Approximate values from a learned model.

With ML-DD-RSH-CAM, we obtain for Sr on Ag's site in AgCuHgSiSe4 in I-4 (remark: further charges may be stable) a transition level above valence band (+1/0) of 1.11 eV.